Properties predicted by machine learning for possibly hypothetical materials

Task: estimate the ML model of a learned potential result for a-SbSeS (atomic ratio Sb:Se:S = 43:29:28).
Answer: density 4.7 g/cm³

Q: What does ML-r2SCAN meta-GGA give for Te as a dilute alloying solute in Au [No. 225]?
A: The heat of solution from its element is 0.9 eV.

Task: estimate the ML-r²SCAN+rVV10 result for a-Si<sub>18.5</sub>B<sub>14.5</sub>Al<sub>3.3</sub>O<sub>63.7</sub> (remark: a learned potential made the glass).
Answer: Young's modulus 47 GPa

Task: estimate the ML-r2SCAN meta-GGA result for a-NiPSe (atomic ratio Ni:P:Se = 62:25:13) (remark: a learned potential made the glass; the modulus is about 15% above a fully relaxed glass's).
Answer: Young's modulus 91 GPa

Q: What does ML-r2SCAN meta-GGA give for La<sub>4</sub>Pd<sub>3</sub>Ga [No. 25]?
A: The plasma frequency is 3.2 eV.

Q: What does ML-r²SCAN+rVV10 with HSE06 band edges give for P213 RuSi(100) on Cm ScAl3N4(010) [wurtzite (11-20)]?
A: The valence offset (film less substrate) is 2.4 eV.

Q: What does ML-r2SCAN meta-GGA give for the (10-1) surface plane of Sc<sub>2</sub>SnO<sub>5</sub> [No. 15] (from the bulk band edges)?
A: The ionization energy is 7.4 eV.

Q: What does ML-HSE06 hybrid DFT give for Gd<sub>2</sub>Cd<sub>3</sub>P<sub>10</sub> [No. 148]?
A: The predicted band gap is 1.4 eV.

Task: estimate the ML-r²SCAN+rVV10 with HSE06 band edges result for P on Si's site in SiSe2 [Fdd2] (in the growth that favours it most) (remark: further charges may be stable).
Answer: formation energy with Fermi level in mid gap 0.9 eV

Task: estimate the ML-r2SCAN meta-GGA result for Ti3Re on amorphous ZrO2 (remark: a learned potential made the glass; this method failed a lab check).
Answer: effective work function 3.7 eV

Task: estimate the ML-HSE06 hybrid DFT result for RbVF6 [P-31c].
Answer: electronic permittivity 2.2

Task: estimate the ML-r2SCAN meta-GGA result for the (110) surface plane of KAu<sub>3</sub>O<sub>4</sub> [No. 65].
Answer: surface energy 0.4 J/m²

Task: estimate the ML-r²SCAN+U result for Cr<sub>5</sub>Fe<sub>2</sub>Co<sub>3</sub>O<sub>15</sub> [No. 15].
Answer: electron effective mass 14 electron masses

Q: What does ML-r²SCAN+rVV10 with HSE06 band edges give for the Re(0001)/LiF(110) interface?
A: The electron barrier is 6.0 eV.

Task: estimate the ML-r²SCAN+U result for CsV<sub>4</sub>Se<sub>8</sub>O<sub>24</sub>Cl [No. 79].
Answer: predicted band gap 1.7 eV

Task: estimate the ML-r²SCAN with HSE06 band edges result for VB/α-Ga<sub>2</sub>O<sub>3</sub>(11-20) (remark: this method failed a lab check).
Answer: electron barrier 0.2 eV

Task: estimate the ML model of a dielectric-dependent hybrid + SOC result for the CaZrO<sub>3</sub>–Sr<sub>0.5</sub>Ca<sub>0.5</sub>Zr<sub>0.75</sub>Ti<sub>0.25</sub>O<sub>3</sub> heterointerface (substrate: AgTaO<sub>3</sub>(001)) (remark: this method failed a lab check).
Answer: hole barrier from the first layer into the second -0.1 eV

Task: estimate the ML-r2SCAN meta-GGA result for crystalline PdRe in contact with amorphous HfO<sub>2</sub> (remark: a learned potential made the glass; this method failed a lab check).
Answer: effective work function 4.6 eV

Q: What does ML-r²SCAN+rVV10 give for the (11-26) surface of Ag3CdF6 [R3]?
A: The surface energy is 0.5 J/m².

Q: What does ML-r2SCAN meta-GGA give for K<sub>3</sub>RuH<sub>7</sub> [No. 14]?
A: The electron effective mass is 1.0 electron masses.

Task: estimate the ML-r2SCAN meta-GGA result for La2TiAs2S2 [I-4].
Answer: formation energy -1.8 eV per atom

Task: estimate the ML-r2SCAN meta-GGA result for Li<sub>3</sub>Sc<sub>3</sub>HfSe<sub>8</sub> [No. 166].
Answer: hole mass 0.6 m_e

Task: estimate the ML-HSE06 hybrid DFT result for an Al<sub>Zn</sub> center in stannite-type Ag<sub>2</sub>ZnSnS<sub>4</sub> (remark: further charges may be stable).
Answer: transition level above valence band (+1/0) 1.3 eV

Q: What does ML-r2SCAN meta-GGA give for LaMg5Ag4 [P4/mmm]?
A: The formation energy is -0.2 eV per atom.

Q: What does ML-r2SCAN meta-GGA give for a neutral V<sub>S</sub> center in PbSc<sub>4</sub>Zr<sub>2</sub>S<sub>12</sub> [No. 12] (in the sulfur-rich limit)?
A: The formation energy is 1.1 eV.

Task: estimate the ML-r²SCAN+rVV10 result for KCuThSeTe<sub>2</sub> [No. 63].
Answer: electron effective mass 0.8 electron masses

Task: estimate the ML-r²SCAN+rVV10 result for Sr<sub>6</sub>Sb<sub>2</sub>O<sub>11</sub> [No. 1].
Answer: static dielectric constant 13

Task: estimate the ML-r2SCAN meta-GGA result for Cs5Ta6TlGaO15F9 [Pm].
Answer: static dielectric constant 25

Task: estimate the ML-r2SCAN meta-GGA result for the (110) surface plane of RbCr<sub>3</sub>O<sub>8</sub> [No. 12].
Answer: surface energy 0.4 J/m²

Q: What does ML-r2SCAN meta-GGA give for ZrW<sub>6</sub>Ge<sub>5</sub> [No. 11]?
A: The plasma frequency is 2.7 eV.

Q: What does ML-HSE06 hybrid DFT give for ZnGe2VO6 [P21/c]?
A: The formation energy is -1.8 eV per atom.

Task: estimate the ML model of a learned potential result for a-GeSiS (atomic ratio Ge:Si:S = 16:33:51).
Answer: density 2.2 g/cm³